# A fitted model's guesses for possibly hypothetical materials (not simulated directly)

monoclinic Ge4SiSe6 (space group Cc), substitutional thallium impurity at the germanium site (Tl_Ge)
functional: an ML model of the study of a defect (r2SCAN+rVV10, against HSE06's band edges)
remark: further charges may be stable
defect's formation energy in mid-gap, under the growth that favours it: 0.0 eV

tetragonal CaCuSF (space group P4/nmm), substitutional yttrium impurity at the calcium site (Y_Ca), optimal growth conditions for forming the defect
functional: ML-r2SCAN with HSE06 band edges
remark: further charges may be stable
formation energy with Fermi level in mid gap: 1.2 eV

monoclinic Cu2ZrS3 (space group C2/m), copper interstitial (Cu_i), optimal growth conditions for forming the defect
functional: ML-r2SCAN with HSE06 band edges
remark: further charges may be stable
formation energy with Fermi level in mid gap: 0.3 eV

tetragonal copper zinc silicon sulfide (space group I-4), interstitial hydrogen atom (H_i)
functional: an ML model of the study of a defect (r2SCAN, against HSE06's band edges)
remark: further charges may be stable
defect's formation energy in mid-gap, under the growth that favours it: 2.0 eV

Mg2Si (space group Fm-3m), interstitial Zn
functional: an ML model of the study of a defect (r2SCAN, against HSE06's band edges)
remark: further charges may be stable
defect's formation energy in mid-gap, under the growth that favours it: 1.4 eV

monoclinic BaGaTaO5 (space group C2/c), substitutional zirconium impurity at the tantalum site (Zr_Ta), optimal growth conditions for forming the defect
functional: ML-r2SCAN with HSE06 band edges
remark: further charges may be stable
formation energy with Fermi level in mid gap: 0.3 eV

triclinic Cu2ZnSnSeS3 (space group P1), substitutional fluorine impurity at the selenium site (F_Se), optimal growth conditions for forming the defect
functional: ML-r2SCAN with HSE06 band edges
remark: further charges may be stable
formation energy with Fermi level in mid gap: 1.2 eV

monoclinic Au2Rb2SeS3 (space group C2), gold antisite on the rubidium site (Au_Rb), optimal growth conditions for forming the defect
functional: ML-r2SCAN+rVV10 with HSE06 band edges
remark: further charges may be stable
formation energy with Fermi level in mid gap: 1.2 eV